Estimates, from a fitted model

Table. ML-estimated thermal conductivity λ [W/(m K)].
Ia-3d La3Ga5O12 6.1
Ca3InSb3 1.32
ZnIn2SiSe6 1.03
C2/c Sr0.03Ca0.97H4SO6 1.26
Y0.01Al0.99N (P6_3mc, #186) 78
SrH2O2 8.1
FeBr3O9 2.47
InPS (Pnma, #62) 2.68
BaAg2GeTe4 (I222, #23) 0.53
ScCoSb (F-43m, #216) 8.1
Ta3Ir 25.6
Eu2Ge2O7 4.37
Lu2HgSe4 (Fd-3m, #227) 1.28
Tl6TeCl12 0.378
Ca0.73Zn0.27O 5.1
Ge0.9595Si0.0505Te 1.55